Estimates, from a fitted model

# ML-estimated fundamental band gap [eV]; ML-estimated Debye temperature θ_D [K]
AgSmS2 (R-3m, #166): 2.25, 233
Sb2Se2.48S0.52: 1.19, 181
As0.79Sb1.21Se2.73S0.27: 1.29, 179
Ga0.38Sb1.62S0.15: 0.58, 206
KScTe3O8 (P-1, #2): 3.91, 266
BaRb2ZnSe5: 2.11, 177
Ba0.97Pb0.03Se3: 1.56, 199
KLaSi0.8Sn0.2Se4: 2.61, 182
Li3PSe4 (lithium tetraselenophosphate): 2.52, 209
Tb4AlSbS9: 2.22, 283
AgAl0.16Ga0.84O2: 2.60, 379
Ba2CeCu2Se5: 1.44, 216
YSbV: 0.27, 291
Li1.6Na0.4GeO3 (Cmc21, #36): 5.54, 510
Ga3BO5: 4.56, 472
Cs2Au(ClO3)5: 3.34, 173
InAgTeSe: 1.05, 160
Bi2Te2.9Se0.1: 0.19, 161
Li0.4Na0.6I: 5.64, 173
Rb4LiY3Te7: 1.81, 166
Si6I2O11: 6.05, 362
TiNb4O8: 0.31, 535
Cu1.7Ag0.3MgSnS4: 1.65, 292
In2PtS4: 1.52, 217